Within ML-r²SCAN, Pr2AgAu (I4/mmm) is found to have an unscreened plasma frequency of 4.50 eV.
Fe3B7O14 (Cc) (at 300 K) was studied in ML-r2SCAN+U, where its isotope-pure lattice thermal conductivity (LTC) equals 12.4 W/mK.